Surrogate-model predictions

ML-predicted r²SCAN+rVV10 run on silicon ditelluride (0001)/rubidium calcium fluoride (100) (remark: this method failed a lab check: work of separation) finished: work of separation = 0.22 J/m^2
ML-predicted r²SCAN+rVV10 run on dimolybdenum nitride (101)/Ni2In3(10-10) finished: work of separation = 4.33 J/m^2
ML-predicted r²SCAN+rVV10 run on R-3m RbTmS2(0001) on I222 Ag2BaSnSe4(010) finished: work of separation = 0.34 J/m^2
ML-predicted r²SCAN+rVV10 run on Ni2In3(01-11)/Nb3B2(100) finished: work of separation = 3.59 J/m^2
ML-predicted r²SCAN+rVV10 run on cesium(110)/LaCu2(0001) finished: work of separation = 0.9 J/m^2
ML-predicted r²SCAN+rVV10 run on RbSmS2(0001)/lead tetrafluoride (001) finished: work of separation = 0.92 J/m^2
ML-predicted r²SCAN+rVV10 run on La10Si8O3(10-10)/TmTl(111) finished: work of separation = 1.9 J/m^2
ML-predicted r²SCAN+rVV10 run on ThNi2(0001)/HfMo2(111) finished: work of separation = 4.9 J/m^2
ML-predicted r²SCAN+rVV10 run on ScPdSb(110)/titanium dioxide (110) (P42/mnm) finished: work of separation = 1.74 J/m^2
ML-predicted r²SCAN+rVV10 run on titanium disilicide (021) (Cmcm)/cubic zirconia(110) (remark: this method failed a lab check: work of separation) finished: work of separation = 1.13 J/m^2
ML-predicted r²SCAN+rVV10 run on dihafnium silicide (001)/ZrW2(111) finished: work of separation = 4.72 J/m^2
ML-predicted r²SCAN+rVV10 run on Fm-3m Rh(111) on Pnma BaI2(100) (remark: this method failed a lab check: work of separation) finished: work of separation = 0.9 J/m^2